Surrogate-model predictions.

Co3Cr3B4 (space group #38), (1 2 2) face / ML-RPBE / RPBE adsorption energy of H -0.62 eV
Ir4Fe3W (space group #12), (4 0 -1) face / an ML model of the study of adsorption in HSE06+D4 (starting from r²SCAN's structures) / H adsorption energy (HSE06+D4) -0.94 eV
Pd6Ni2Sb (space group #12), (2 0 1) face / an ML model of the study of adsorption in HSE06 (starting from r²SCAN+rVV10's structures) / HSE06 ΔE_ads(O) 1.18 eV
In4CoEu2Si2 (space group #139), (0 0 1) face / ML-RPBE / RPBE adsorption energy of H 0.17 eV
Li2RbIrO6 (space group Fm-3m), (110) surface / ML-RPBE / RPBE adsorption energy of N 1.58 eV
Ce5AgSn3 (space group P63/mcm), (10-10) surface / ML-RPBE / RPBE adsorption energy of O -2.88 eV
AlCa3As3 (space group #176), (0001) face / ML-RPBE / RPBE adsorption energy of O 0.13 eV
HfCr8B12 (space group Immm), (010) surface / ML-RPBE / RPBE adsorption energy of H -0.54 eV
Rb3Zr3Mo2N10 (space group Cm), (100) surface / ML-RPBE / RPBE adsorption energy of C 3.29 eV
BeRh6Er2 (space group #225), (1 0 0) face / ML-RPBE / ΔE_ads(CH3) at the RPBE level 0.43 eV
Ti11Sb3 (space group P213), (100) surface / ML-BEEF-vdW, on RPBE's structures / ΔE_ads of O* (DFT, BEEF-vdW) -3.46 eV
CuPd2Hf (space group #121), (1 0 3) face / an ML model of the study of adsorption in HSE06 (starting from r²SCAN's structures) / HSE06 ΔE_ads(O) -1.18 eV
CIr (space group Cmcm), (001) surface / ML-RPBE / RPBE adsorption energy of O 0.43 eV
FeTa4Ge2TeSe8 (space group #123), (0 0 1) face / ML-RPBE / RPBE adsorption energy of H 0.18 eV
Co4Pt5 (space group #14), (1 0 0) face / ML-RPBE / RPBE adsorption energy of O 0.97 eV
Bi (space group Fm-3m), (111) surface / an ML model of the study of adsorption in HSE06+D4 (starting from r²SCAN's structures) / ΔE_ads(OH) at the HSE06-D4 level 0.65 eV
ZrZn4O6 (space group #167), (11-20) face / ML-r2SCAN / DFT-r2SCAN CO adsorption energy -0.56 eV
Zr7ScN8 (space group #12), (2 0 -1) face / an ML model of the study of adsorption in HSE06+D4 (starting from r²SCAN+rVV10's structures) / O adsorption energy (HSE06+D4) -0.97 eV
GaZn2Se4 (space group #166), (0001) face / ML-r2SCAN / DFT-r2SCAN CO adsorption energy -0.20 eV
PdAg (space group #198), (1 0 0) face / an ML model of the study of adsorption in HSE06 (starting from r²SCAN's structures) / HSE06 ΔE_ads(C) 3.17 eV
V2WO6 (space group P-31m), (0001) surface / an ML model of the study of adsorption in HSE06 (starting from r²SCAN+rVV10's structures) / energy of adsorption of CO from the Heyd–Scuseria–Ernzerhof (HSE06) functional -0.63 eV
Ru3V2Sc (space group #123), (1 0 0) face / ML-BEEF-vdW, on RPBE's structures / ΔE_ads of N* (DFT, BEEF-vdW) -2.06 eV
FeSrO3 (space group #194), (0001) face / ML-RPBE / RPBE adsorption energy of H -1.34 eV
NaAlGe2P4 (space group Pc), (010) surface / ML-r2SCAN / r²SCAN ΔE_ads(H) -0.22 eV
Co8Ge (space group #148), (21-34) face / ML-RPBE / RPBE adsorption energy of O -0.12 eV
GdBa3C8 (space group #123), (1 1 0) face / ML-r2SCAN / r²SCAN ΔE_ads(O) -0.73 eV
CsAs3O8 (space group #62), (0 0 1) face / ML-BEEF-vdW, on RPBE's structures / BEEF-vdW adsorption energy of CO -0.23 eV
ZnMnGa4S8 (space group C2), (100) surface / an ML model of the study of adsorption in HSE06+D4 (starting from r²SCAN+rVV10's structures) / O adsorption energy (HSE06+D4) 1.68 eV
RuZrSi (space group #42), (1 0 0) face / ML-RPBE / RPBE adsorption energy of O -1.86 eV
Cu3Rh (space group Pmmn), (001) surface / ML-BEEF-vdW, on RPBE's structures / ΔE_ads of H* (DFT, BEEF-vdW) -0.31 eV
BiCuZrS4 (space group Imma), (110) surface / ML-r2SCAN / r²SCAN ΔE_ads(O) 1.25 eV
Nb3Ta9C8 (space group #87), (1 1 0) face / ML-BEEF-vdW, on RPBE's structures / ΔE_ads of N* (DFT, BEEF-vdW) -2.24 eV